# Properties predicted by machine learning for known or invented materials (not first-principles results)

When I4/mmm SrO2(001)/F-43m InP(111)A, fit 2 is calculated with ML-r2SCAN+rVV10 (remark: this method failed a lab check), the work of separation W_sep is 0.96 J m⁻².
When a-Nb20.1Ga11.8O68.1 is calculated with ML-DFT (r2SCAN) (remark: a learned potential made the glass), the static k value is 16.3.
When C solute in Ni at 550 K is calculated with ML-DFT (r2SCAN), the Gibbs free energy of grain boundary segregation is -0.82 eV.
We ran ML-r2SCAN+rVV10 on Pm-3m PbTiO3(100) on Pnma BaCO3(100) (remark: this method failed a lab check) and found that its work of separation W_sep is 1.02 J m⁻².
We ran ML-r2SCAN+rVV10 with HSE06 band edges on Pnma NaMgF3(001)/Fm-3m LiI(110), fit 2 and found that its valence band step from LiI to NaMgF3 is -4.62 eV.
We ran ML-DFT (r2SCAN) on the (010) surface of Sr2Ge3O8 (space group P21/c) and found that its ionization potential is 5.82 eV.
We ran ML-PBE0 on K2BaSb2O7 (space group I4/mmm) (remark: without LO-TO splitting) and found that its ω_max(Γ) is 742 1/cm.
When BiIn2WO8 (space group Cmmm) is calculated with ML-DFT (r2SCAN), the formation energy from the elements is -1.77 eV/atom.
When Hf2PdSi2 (space group C2/m) is calculated with ML-DFT (r2SCAN), the bulk modulus B is 171 GPa.
When a chromium dopant on an antimony site (Cr_{Sb}) in BaBi2Sb2O9 (space group P21/m) is calculated with ML-hybrid DFT (HSE06) (remark: further charges may be stable), the (0/1-) acceptor level above the valence band is 1.26 eV.
When Ti4GaC2 (space group R-3m) is calculated with ML-DFT (r2SCAN), the formation energy from the elements is -0.77 eV/atom.
When Sr3V2S8 (space group R-3m) is calculated with ML-DFT (r2SCAN) (remark: without LO-TO splitting), the ω_max(Γ) is 515 1/cm.
We ran an ML model of a learned potential on a-Si24.3Ta10.9O42.8N22 and found that its density (d) is 4.31 g/cc.
We ran ML-r2SCAN+rVV10 on BaYAgTe2Se (space group Cmcm) and found that its average electron effective mass is 0.54 m_e.
We ran ML-r2SCAN+rVV10 with HSE06 band edges on P6/mmm NdGa2(10-11) deposited on Pmn21 Cu3AsS4(110) (remark: this method failed a lab check; 4f levels left out) and found that its Ec − EF at the interface is 0.33 eV.
When an iodine dopant on an oxygen site (I_{O}) in K12V5Bi3O17 (space group C2/m) is calculated with ML-r2SCAN with HSE06 band edges (remark: further charges may be stable), the (1+/0) donor level above the valence band is 0.65 eV.